ML estimates for known or invented materials.

InTiSbO6 (space group P-31c) was studied in ML-hybrid DFT (HSE06), where its optical dielectric constant equals 4.33.

amorphous S22Ge58Te20 was studied in ML-r2SCAN with HSE06's shift (remark: a learned potential made the glass; this method failed a lab check), where its predicted Tauc gap energy E$_{T}$ equals 0.44 eV.

BaCoO$_{2}$ (space group Pca2$_{1}$) was studied in ML-DFT (r2SCAN), where its predicted band gap equals 1.05 eV.

Within ML-hybrid DFT (HSE06), H at an interstitial site in Cs$_{2}$Te$_{3}$ (space group Cmc2$_{1}$) (remark: further charges may be stable) is found to have an ε(+/0) − E$_{v}$ of 0.79 eV.

Within ML-r2SCAN with HSE06's shift, glassy Ge$_{45}$S$_{33}$P$_{12}$Si$_{10}$ (remark: a learned potential made the glass; this method failed a lab check) is found to have a predicted Tauc gap energy E$_{T}$ of 0.72 eV.

The (2 1 0) face of betaII-Li$_{2}$MnO$_{4}$Si (from the bulk band edges) was studied in ML-r2SCAN+U, where its IP equals 5.19 eV.

Within an ML model of a dielectric-dependent hybrid with spin–orbit coupling, LaSc0.25In0.75O3/NaTaO3 on SrHf0.75Ti0.25O3(001) (remark: this method failed a lab check) is found to have an E$_{v}$(LaSc$_{0.25}$In$_{0.75}$O$_{3}$) - E$_{v}$(NaTaO$_{3}$) of 0.13 eV.

Within ML-hybrid DFT (HSE06), Ca$_{2}$O$_{6}$WZn (space group P$\bar{1}$) is found to have an optical dielectric constant of 4.16.

An O vacancy in CoLi$_{11}$O$_{22}$Pd$_{2}$Ti$_{5}$Zr (space group P1) was studied in ML-r2SCAN with HSE06 band edges (remark: further charges may be stable), where its ε(+/0) − E$_{v}$ equals 1.68 eV.

Within ML-r2SCAN+rVV10 with HSE06 band edges, a cubic ZrOS (110)/cubic Xe (111) heterostructure is found to have an E$_{v}$(ZrOS) - E$_{v}$(Xe) of 1.32 eV.

Within ML-r2SCAN+U, CoF$_{6}$HgMg (space group P$\bar{3}$1c) is found to have a compression modulus of 87 GPa.

FeBi6SbO13 (space group I41md) was studied in ML-r2SCAN+U, where its compression modulus equals 79 GPa.

Within ML-hybrid DFT (HSE06), glassy Se$_{57}$Si$_{20}$Te$_{16}$Sb$_{7}$ (remark: a learned potential made the glass) is found to have a predicted energy gap excluding band tails of 2.17 eV.

Within ML-DFT (r2SCAN), SrAl2 (space group Fd-3m) is found to have an electron-phonon resistivity at 300 K of 17.2 μΩ·cm.

The (0001) surface of SrSiF6 (space group R-3m) (from the bulk band edges) was studied in ML-hybrid DFT (HSE06), where its IP equals 9.53 eV.

Within ML-r2SCAN+U and HSE06, BeFe(CO3)2 (space group P-1) is found to have an ε(0) of 7.0.